Surrogate-model predictions

bulk 2H-MoS2, Be at a Mo site next to Be replacing a Mo atom / ML-estimated HSE06 (remark: shallow levels aren't counted) / position of the -2/-3 level above the VBM 1.03 eV
monoclinic ZrO2, Mg_Zr substitutional defect paired with P substituting for Zr at nearest-neighbour distance / ML-HSE06 (remark: shallow levels aren't counted) / -1/-3 charge-state transition energy above the VBM 4.46 eV
diamond cubic Si (space group Fd-3m), Sb-on-Si substitution paired with one Na atom in an interstitial position at nearest-neighbour distance / ML-predicted HSE06 (remark: shallow levels aren't counted) / location of ε(+2/0) above the valence band edge 0.98 eV
β-Ga2O3, interstitial Cl atom and the Fe_i defect on neighbouring sites / estimated HSE06 (remark: shallow levels aren't counted) / transition level above valence band (+3/+2) 1.74 eV
α-Al2O3, Li_Al substitutional defect and C at a site normally held by O side by side / ML-predicted HSE06 (remark: shallow levels aren't counted) / ε(-3/-4) above the valence band maximum 5.56 eV
anatase TiO2, nearest-neighbour configuration of Se substituting for O and the Ni interstitial / ML-estimated HSE06 (remark: shallow levels aren't counted) / +1/0 level, VBM-referenced 3.2 eV
β-Si3N4 (space group P63/m), complex of a Mg_Si substitution and substitutional zinc on the silicon sublattice / estimated HSE06 (remark: shallow levels aren't counted) / position of the 0/-1 level above the VBM 0.82 eV
2H-WSe2 (space group P63/mmc), interstitial C next to interstitial Li / estimated HSE06 (remark: shallow levels aren't counted) / transition level above valence band (+3/+2) 0.27 eV
quartz (SiO2) (space group P3221), C on O's site next to Li on Si's site / ML-HSE06 (remark: shallow levels aren't counted) / ε(+2/+1) referenced to the valence band edge 2.84 eV
cubic Sc2O3, 1NN complex of Mo substituting for Sc with Y at a site normally held by Sc / ML-estimated HSE06 (remark: shallow levels aren't counted) / +3/+2 charge-state transition energy above the VBM 1.73 eV
zincite (ZnO), nearest-neighbour configuration of interstitial Cr and In at a site normally held by Zn / ML-estimated HSE06 (remark: shallow levels aren't counted) / location of ε(+3/+2) above the valence band edge 0.9 eV
4H-silicon carbide (space group P6_3mc), vanadium incorporated on the Si sublattice complexed with Cr incorporated on the Si sublattice / surrogate HSE06 hybrid DFT (remark: shallow levels aren't counted) / transition level above valence band (0/-1) 1.98 eV
wurtzite GaN, extra, interstitial Li atom beside a F interstitial / estimated HSE06 (remark: shallow levels aren't counted) / +2/0 level relative to the VBM 0.28 eV
monoclinic HfO2, La on Hf's site next to interstitial N / estimated HSE06 (remark: shallow levels aren't counted) / ε(+2/+1) referenced to the valence band edge 1.24 eV
wurtzite AlN (space group P63mc), nearest-neighbor pair of Sc replacing an Al atom and Ca replacing an Al atom / ML-HSE06 (remark: shallow levels aren't counted) / transition level above valence band (+1/0) 0.51 eV
Hf0.5Zr0.5O2 in hafnia's polar orthorhombic form, with Hf and Zr in alternate (001) planes, vacancy left by a missing Zr atom immediately neighbouring an extra F atom between lattice sites / ML-HSE06 (remark: shallow levels aren't counted) / ε(-1/-3) − E_V 1.94 eV
ceria (CeO2) (space group Fm-3m), complex of F at an interstitial site and the Sn-on-Ce substitution at nearest-neighbour separation / estimated HSE06 (remark: shallow levels aren't counted) / E(0/-1) − E_VBM 1.02 eV
cubic diamond (C), In on C's site next to Mg on C's site / estimated HSE06 (remark: shallow levels aren't counted) / 0/-1 charge-state transition energy above the VBM 2.18 eV
quartz-type GeO2, N interstitial beside a H atom at an interstitial site / ML-HSE06 (remark: shallow levels aren't counted) / transition level above valence band (+2/+1) 1.44 eV
bulk 2H-WS2, Al substituting for W paired with Ti at a site normally held by W at nearest-neighbour distance / estimated HSE06 (remark: shallow levels aren't counted) / transition level for -1/-2 relative to the VBM 0.49 eV
hexagonal La2O3 (space group P-3m1), Ta_La-Zr_La complex / estimated HSE06 (remark: shallow levels aren't counted) / transition level above valence band (0/-1) 4.72 eV
cubic GaP, single H interstitial immediately neighbouring Zr at a site normally held by Ga / estimated HSE06 (remark: shallow levels aren't counted) / transition level above valence band (+2/0) 0.66 eV
MgO (space group Fm-3m), Ti occupying one Mg site and C at a site normally held by O side by side / ML-predicted HSE06 (remark: shallow levels aren't counted) / ε(+4/+2) above the valence band maximum 1.33 eV
hafnon, HfSiO4, complex of Ba on the Hf site and Be replacing a Si atom / surrogate HSE06 (remark: shallow levels aren't counted) / ε(-2/-3) above the valence band maximum 2.65 eV